Properties predicted by machine learning for possibly hypothetical materials (not calculations).

CoGe(110) on SrTe(100) was studied in ML-r²SCAN+rVV10 with HSE06 band edges (remark: this method failed a lab check), where its electron barrier equals 0.9 eV.
PtSb(10-10) on GaAs(110), fit 4 was studied in ML-r²SCAN+rVV10 with HSE06 band edges (remark: this method failed a lab check), where its electron barrier equals 0.9 eV.